Properties predicted by machine learning for possibly hypothetical materials (not first-principles results):

We ran ML-RPBE on the (011) surface of Nb2TlBi4 (Fddd) and found that its E_ads(H) from RPBE is -0.1 eV. We ran ML-RPBE on the (110) surface of Zr8HoN9 (I4/mmm) and found that its E_ads(O) from RPBE is -0.9 eV. When the (100) CaSr3O4 surface (I4/mmm, tetragonal) is calculated with ML-BEEF-vdW, on RPBE's structures, the adsorption energy ΔE_O calculated with the BEEF-vdW functional is 2.3 eV. We ran ML-RPBE on the (10-10) surface of Ta5Ru3C (P63/mcm) and found that its E_ads(C) from RPBE is 1.2 eV. We ran an ML model of the study of adsorption in HSE06 (starting from r²SCAN's structures) on the (001) MnCu3S4 surface (I4/mmm, tetragonal) and found that its hybrid-DFT (HSE06) adsorption energy for *H is -0.1 eV. We ran ML-DFT-r2SCAN on the (001) Pd4PbTe5 surface (I4/mmm, tetragonal) and found that its r²SCAN ΔE_ads(H) is 0.4 eV. When the (0001) Al3Tc surface (P6_3/mmc, hexagonal) is calculated with ML-BEEF-vdW, on RPBE's structures, the adsorption energy ΔE_O calculated with the BEEF-vdW functional is -1.4 eV. We ran ML-DFT-r2SCAN on the (11-20) surface of Te4Pd3Se4 (R-3m) and found that its E_ads of OOH (r2SCAN) is 4.1 eV. When the (10-11) MoAc6O12 surface (P-3, trigonal) is calculated with an ML model of the study of adsorption in HSE06 (starting from r²SCAN's structures), the E_ads of OH (HSE06) is 0.9 eV. When the (010) surface of YCu3Si2 (C2/m) is calculated with ML-RPBE, the E_ads(N) from RPBE is -0.7 eV. We ran ML-DFT-r2SCAN on the (001) AlPt surface (P4/nmm, tetragonal) and found that its r²SCAN ΔE_ads(H) is -0.3 eV. We ran ML-DFT-r2SCAN on the (40-1) surface of Cr2CN (C2/m) and found that its r²SCAN ΔE_ads(O) is -0.5 eV.